Li5AlO4 [Pbca], Fe at the Li position, under the most favorable growth conditions for the defect | ML-r2SCAN with HSE06 band edges (remark: further charges may be stable) | defect formation energy at mid-gap: 1.26 eV
YLaO2Te [Cmc21], Mg at the Y position, under the most favorable growth conditions for the defect | ML-r2SCAN with HSE06 band edges (remark: further charges may be stable) | defect formation energy at mid-gap: 0.53 eV
Ag10Si3S11 [P-1], Ag vacancy, under the most favorable growth conditions for the defect | ML-r2SCAN+rVV10 with HSE06 band edges (remark: further charges may be stable) | defect formation energy at mid-gap: -0.12 eV
pyrochlore Dy2Hf2O7, Hf-on-Dy antisite defect, under the most favorable growth conditions for the defect | ML-r2SCAN with HSE06 band edges (remark: further charges may be stable) | defect formation energy at mid-gap: -0.73 eV
CsRb2P [Fm-3m], Rb vacancy | an ML model of the study of a defect (r2SCAN+rVV10, against HSE06's band edges) (remark: further charges may be stable) | defect formation energy at mid-gap under the most favorable growth conditions: 0.06 eV
ordered BaSe0.75S0.25 [R3m], Se vacancy, under the most favorable growth conditions for the defect | ML-r2SCAN with HSE06 band edges (remark: further charges may be stable) | defect formation energy at mid-gap: -0.96 eV
KBaAsO4 [Pnma], O vacancy, in the growth that favours it most | ML-r2SCAN with HSE06 band edges (remark: further charges may be stable) | defect formation energy at mid-gap: 0.48 eV
NaLiZnTe2 [P3m1], Al on Zn's site | an ML model of the study of a defect (r2SCAN, against HSE06's band edges, with one trapped carrier's self-interaction removed) (remark: further charges may be stable) | defect formation energy at mid-gap under the most favorable growth conditions: 0.22 eV
Sr4Ta2O9 [P63/m], O vacancy, in the growth that favours it most | ML-r2SCAN with HSE06 band edges (remark: further charges may be stable) | defect formation energy at mid-gap: -0.01 eV
YOCl [P4/nmm], S at the O position, under the most favorable growth conditions for the defect | ML-r2SCAN with HSE06 band edges (remark: further charges may be stable) | defect formation energy at mid-gap: 1.84 eV
SrCa2P2 [P-3m1], Si at the P position, under the most favorable growth conditions for the defect | ML-r2SCAN+rVV10 with HSE06 band edges (remark: further charges may be stable) | defect formation energy at mid-gap: 1.20 eV
PbSe [Fm-3m], H interstitial | an ML model of the study of a defect (r2SCAN+rVV10, against HSE06's band edges) (remark: further charges may be stable) | defect formation energy at mid-gap under the most favorable growth conditions: 1.72 eV